Approximate values: calculated results with some random noise added.

For the association energy (As(Si)^+ + As(Si)^+ ⇌ (As(Si)-As(Si))^2+, > 0 is attractive) of As on Si's site next to As on Si's site in zinc-blende SiGe (F-43m, an ordered alloy) (remark: As_Si–As_Si(+2) can rearrange into a lower defect; As_Si–As_Si can rearrange into a lower defect), approximate r²SCAN yields -0.34 eV.
The energy at the top of the highest solute-atom jump for diffusion of C-site Ge via C vacancies in diamond-cubic C (Fd-3m, -2 charge state), according to approximate r²SCAN, is 8.06 eV.
Evaluating the interface segregation energy with respect to a bulk-like site in In0.5Ga0.5As for Se incorporated on the As sublattice at the In0.5Al0.5As-on-In0.5Ga0.5As(001) interface (sheet concentration of 0.72×10¹⁴ atoms/cm²) with approximate r²SCAN gives 0.05 eV.
Entry for interstitial Ni (Ni(i)) diffusion in corundum Al2O3 (R-3c, +2 charge state, unpaired electrons: 2) (remark: By the program's test, r2SCAN's top is a crossing of two electronic states, and not a smooth saddle): approximate HSE06 3D migration barrier = about 3.34 eV.
If approximate r²SCAN is used for an interfacial Zn impurity occupying the Al, Ga or In site in the In0.5Al0.5P-on-In0.5Ga0.5P(001) heterostructure (sheet concentration of 1.55×10¹⁴ atoms/cm²), the resulting interface segregation energy with respect to a bulk-like site in In0.5Al0.5P is -0.2 eV.
In approximate HSE06+SOC, the ΦBn shift associated with the As-for-Si substitution at plane 2, site 1 (4-fold coordinated by Si) in a-Ti0.50Si0.50-on-Si contact sample 1 is 0.04 eV.
Result for Si at the In position paired with a P monovacancy in zinc-blende InP, approximate HSE06 level, association energy (n-type limit, EF = Ec, > 0 is attractive): about 0.1 eV.
The approximate r2SCAN with HSE06 band edges ΦBn for the PdSb2/4H-SiC(0001) interface (remark: this method failed its lab check) is about 1.62 eV.
